Machine-learning estimates, not calculations

Compound	Symmetry	System	Functional	Migration barrier [eV]
HfO2	-	Mn atom at an interstitial site in charge state +4, monoclinic	ML-r2SCAN	2.64
Si	Fd-3m	W atom at an interstitial site with charge +2, diamond-cubic	ML-estimated r2SCAN	1.44